Ag2CdO4 (space group No. 88)
functional: ML-GW (G0W0 from r2SCAN)
estimated E_gap: 1.91 eV

Pm-3m KHgF3(100)/P4_2/nmc Zn3P2(001) interface
functional: ML-r2SCAN+rVV10
remark: this method failed a lab check
work per unit area to separate the interface into two free surfaces: 1.83 J/m²

glassy Ta15.9Al10Zr6.5O67.6
functional: ML-r²SCAN
remark: a learned potential made the glass
static relative permittivity: 15.7

amorphous Al47Si47Sc3Mg3 oxide
functional: ML-HSE
remark: a learned potential made the glass
estimated gap with tail states: 5.64 eV

Sr4PdGa (space group No. 15)
functional: ML-r²SCAN
plasma frequency ωp: 2.06 eV

CrMnO4 (space group No. 2)
functional: ML-HSEsol
remark: without LO-TO splitting
ω_max(Γ): 946 cm-1

PaCoSn (space group No. 216)
functional: ML-r²SCAN
bulk modulus K: 125 GPa

Re(0001)–CaF2(110) interface
functional: ML-r2SCAN+rVV10 with HSE06 band edges
Ec − EF at the interface: 4.12 eV